Estimates for ideal, clean interfaces

ML-estimated r²SCAN+rVV10 predicts that Ti-terminated Ti2SC(0001) with a Re(0001) overlayer (remark: this method has passed no lab check, and failed one on pairs that react) has a separation work of 5.09 J m⁻². ML-estimated r²SCAN+rVV10 predicts that CrB4(100) covered by MgPd(100) has an ideal work of separation (W_sep) of 3.25 J m⁻². ML-estimated r²SCAN+rVV10 predicts that Sb(0001) covered by Zr2InN(0001) has an ideal work of separation (W_sep) of 2 J m⁻². ML-estimated r²SCAN+rVV10 gives Cmcm V2B3(010) on I41/amd Zr9S2(001) an ideal work of separation (W_sep) of 4.75 J m⁻². ML-estimated r²SCAN+rVV10 predicts that HfC(001) with a TiAl(101) overlayer (remark: this method has passed no lab check, and failed one on pairs that react) has a separation work of 2.5 J m⁻². ML-estimated r²SCAN+rVV10 gives F-43m CdTe(100) on Pnnm CaCl2(010) an ideal work of separation (W_sep) of 0.23 J m⁻². ML-estimated r²SCAN+rVV10 gives CaF2(111) covered by PdCoO2(01-12) (remark: this method failed a lab check: work of separation) an ideal work of separation (W_sep) of 0.66 J m⁻². ML-estimated r²SCAN+rVV10 gives CuInO2(01-12) covered by NbC(100) (remark: this method failed a lab check: work of separation) an ideal work of separation (W_sep) of 1.84 J m⁻². ML-estimated r²SCAN+rVV10 gives Im-3m Cs(110) on C2/c Ta2O5(100) (remark: this method failed a lab check: work of separation) an ideal work of separation (W_sep) of 0.98 J m⁻². ML-estimated r²SCAN+rVV10 gives Fm-3m YB12(110) on P21/m HfSe3(001) (remark: this method failed a lab check: work of separation) an ideal work of separation (W_sep) of 1.32 J m⁻². ML-estimated r²SCAN+rVV10 gives P2/c InNbO4(110) on Pnma GdGaO3(100) an ideal work of separation (W_sep) of 2.35 J m⁻². ML-estimated r²SCAN+rVV10 predicts that Os(0001) on PtSi(210) (MnP structure) (remark: this method has passed no lab check, and failed one on pairs that react) has a separation work of 3.67 J m⁻². ML-estimated r²SCAN+rVV10 predicts that LaMg2(110) covered by ZrW2(110) has an ideal work of separation (W_sep) of 3.29 J m⁻². ML-estimated r²SCAN+rVV10 predicts that Fm-3m HgF2(110) on Fm-3m K2Pt(110) has an ideal work of separation (W_sep) of 1.78 J m⁻². ML-estimated r²SCAN+rVV10 predicts that CsGeI3(11-20) covered by MgRh2O4(110) has an ideal work of separation (W_sep) of 2 J m⁻². ML-estimated r²SCAN+rVV10 gives P63/mmc Co(0001) on Fd-3m La2Hf2O7(110) (remark: this method failed a lab check: work of separation) an ideal work of separation (W_sep) of 0.83 J m⁻². ML-estimated r²SCAN+rVV10 predicts that Ti(0001) covered by hexagonal Co(10-10) has an ideal work of separation (W_sep) of 5.46 J m⁻². ML-estimated r²SCAN+rVV10 gives Zr3AlN(010) covered by AlTi4N3(0001) an ideal work of separation (W_sep) of 3.83 J m⁻². ML-estimated r²SCAN+rVV10 gives GdScO3(001) covered by TiSi2(111) (Fddd) (remark: this method failed a lab check: work of separation) an ideal work of separation (W_sep) of 1.44 J m⁻². ML-estimated r²SCAN+rVV10 gives SnSe2(0001) covered by NiGe(101) (remark: this method failed a lab check: work of separation) an ideal work of separation (W_sep) of 1.18 J m⁻². ML-estimated r²SCAN+rVV10 gives Cmcm YGe(001) on I4/mcm Pt3Ge(112) an ideal work of separation (W_sep) of 3.42 J m⁻². ML-estimated r²SCAN+rVV10 gives ZnCl2(010) covered by Mg(10-10) (remark: this method failed a lab check: work of separation) an ideal work of separation (W_sep) of 0.8 J m⁻². ML-estimated r²SCAN+rVV10 predicts that F-43m BeTe(111)B on P-3m1 CaMg2Sb2(0001) has an ideal work of separation (W_sep) of 0.9 J m⁻². ML-estimated r²SCAN+rVV10 gives Ba2CaWO6(001) covered by TlSe(211) an ideal work of separation (W_sep) of 0.65 J m⁻². ML-estimated r²SCAN+rVV10 predicts that TmOI(001) covered by PdAs2(100) (remark: this method failed a lab check: work of separation) has an ideal work of separation (W_sep) of 0.31 J m⁻². ML-estimated r²SCAN+rVV10 predicts that R-3 ZnGeO3(0001) on R-3m Bi2GeTe4(0001) has an ideal work of separation (W_sep) of 0.39 J m⁻². ML-estimated r²SCAN+rVV10 predicts that R-3m B13C2(0001) on C2/m In2Ge2O7(110) (remark: this method failed a lab check: work of separation) has an ideal work of separation (W_sep) of 3.13 J m⁻². ML-estimated r²SCAN+rVV10 gives Fm-3m Ac(111) on Pmmn Cu3Al(100) an ideal work of separation (W_sep) of 2.51 J m⁻². ML-estimated r²SCAN+rVV10 predicts that Pnma BaCu2S2(001) on Fm-3m Li2Te(111) has an ideal work of separation (W_sep) of 0.65 J m⁻². ML-estimated r²SCAN+rVV10 predicts that ScB2(11-20) covered by Nb5N6(10-10) has an ideal work of separation (W_sep) of 3.85 J m⁻². ML-estimated r²SCAN+rVV10 gives RuSe2(100) covered by RbAu(100) an ideal work of separation (W_sep) of 0.93 J m⁻². ML-estimated r²SCAN+rVV10 gives Cmcm HfGe2(010) on P63/mmc Ti(10-11) an ideal work of separation (W_sep) of 4.39 J m⁻².